# Neural-network predictions for known or invented materials

ML-r2SCAN+rVV10 run on calcium copper silicide (CaCuSi3) in Cmmm finished: shear modulus = 66 GPa
ML-DFT-r2SCAN run on lead bismuth sulfide (PbBi2S4) in P-6 finished: shear modulus = 17.6 GPa
ML-r2SCAN+rVV10 run on P4H6Cl2O6 in P-1 finished: shear modulus = 6.4 GPa
ML-DFT-r2SCAN run on CoCd2TeS2 in Pmmn finished: shear modulus = 15.8 GPa
ML-DFT-r2SCAN run on intermetallic SrAg2InGa in Imm2 finished: shear modulus = 18.7 GPa
ML-DFT-r2SCAN run on sodium lutetium manganese oxide (Na4Lu4Mn5O14) in R-3m finished: shear modulus = 55 GPa
ML-DFT-r2SCAN run on PrCo6Ge6 in P6/mmm finished: shear modulus = 94 GPa
ML-r2SCAN+rVV10 run on strontium niobium phosphide (SrNbP) in P4/nmm finished: shear modulus = 24.2 GPa
ML-DFT-r2SCAN run on lanthanum scandium antimonide (LaScSb) in P6_3/mmc finished: shear modulus = 34.7 GPa
ML-DFT-r2SCAN run on intermetallic HfRh2PtIn2 in Pmc2_1 finished: shear modulus = 41.9 GPa
ML-DFT-PBEsol run on manganese lithium gallium nitride (Mn2LiGa7N10) in P-4m2 finished: shear modulus = 84 GPa
ML-DFT-r2SCAN run on CdInNi6SnN in Cccm finished: shear modulus = 56 GPa